Zn vacancy in Zn2V2O7 [C2/c] (in the growth that favours it most) was studied in ML-r2SCAN with HSE06 band edges (remark: further charges may be stable), where its formation energy with the Fermi level at midgap equals 2.56 eV.

Within ML-r2SCAN with HSE06 band edges, Mg on In's site in InGaO3 [R-3] (in the growth that favours it most) (remark: further charges may be stable) is found to have a formation energy with the Fermi level at midgap of 1.29 eV.

H<sub>i</sub> in Te<sub>2</sub>Se [P6<sub>3</sub>mc] (in the growth that favours it most) was studied in ML-r2SCAN+rVV10 with HSE06 band edges (remark: further charges may be stable), where its formation energy with the Fermi level at midgap equals 1.01 eV.

Zn on Ga's site in Ga2Te3 [Cc] (in the growth that favours it most) was studied in ML-r2SCAN+rVV10 with HSE06 band edges (remark: further charges may be stable), where its formation energy with the Fermi level at midgap equals 0.07 eV.

Within ML-r2SCAN+rVV10 with HSE06 band edges, interstitial H in GeBi4S7 [P21/m] (in the growth that favours it most) (remark: further charges may be stable) is found to have a formation energy with the Fermi level at midgap of 0.55 eV.

V<sub>S</sub> in Cu<sub>3</sub>SbS<sub>4</sub> [I-4m2] (in the growth that favours it most) was studied in ML-r2SCAN with HSE06 band edges (remark: further charges may be stable), where its formation energy with the Fermi level at midgap equals 0.77 eV.

N<sub>Se</sub> in ordered GeTe<sub>0.5</sub>Se<sub>0.5</sub> [Pm] (in the growth that favours it most) was studied in ML-r2SCAN+rVV10 with HSE06 band edges (remark: further charges may be stable), where its formation energy with the Fermi level at midgap equals 1.77 eV.

Within ML-r2SCAN with HSE06 band edges, Rb<sub>Sr</sub> in Sr<sub>2</sub>GeO<sub>4</sub> [Fddd] (in the growth that favours it most) (remark: further charges may be stable) is found to have a formation energy with the Fermi level at midgap of 0.68 eV.

H<sub>i</sub> in Al<sub>2</sub>Sn(BO<sub>3</sub>)<sub>2</sub>F<sub>2</sub> [I4<sub>1</sub>/amd] (in the growth that favours it most) was studied in ML-r2SCAN with HSE06 band edges (remark: further charges may be stable), where its formation energy with the Fermi level at midgap equals 1.99 eV.

Within ML-r2SCAN with HSE06 band edges, interstitial Pb in Ca5PbS6 [C2/m] (in the growth that favours it most) (remark: further charges may be stable) is found to have a formation energy with the Fermi level at midgap of 3.42 eV.

S vacancy in BS [P-3m1] (in the growth that favours it most) was studied in ML-r2SCAN+rVV10 with HSE06 band edges (remark: further charges may be stable), where its formation energy with the Fermi level at midgap equals 3.55 eV.

Interstitial H in TbTaO4 [C2/c] (in the growth that favours it most) was studied in ML-r2SCAN with HSE06 band edges (remark: further charges may be stable), where its formation energy with the Fermi level at midgap equals 0.98 eV.

Au<sub>Cd</sub> in ordered CdTe<sub>0.75</sub>Se<sub>0.25</sub> [R3m] (in the growth that favours it most) was studied in ML-r2SCAN+rVV10 with HSE06 band edges (remark: further charges may be stable), where its formation energy with the Fermi level at midgap equals 0.76 eV.

Within ML-r2SCAN with HSE06 band edges, interstitial H in Rb4ThMo4O16 [C2/c] (in the growth that favours it most) (remark: further charges may be stable) is found to have a formation energy with the Fermi level at midgap of 0.21 eV.

Tc<sub>Sr</sub> in Sr<sub>3</sub>ZrGe<sub>2</sub>O<sub>9</sub> [P-3m1] (in the growth that favours it most) was studied in ML-r2SCAN with HSE06 band edges (remark: further charges may be stable), where its formation energy with the Fermi level at midgap equals 1.75 eV.

Li<sub>i</sub> in SrTiO<sub>3</sub> [Pm-3m] was studied in an ML model of the study of a defect (r2SCAN, against HSE06's band edges) (remark: further charges may be stable), where its defect formation energy (DFE) with E<sub>F</sub> at the center of the band gap, under defect-favoring growth conditions equals -0.12 eV.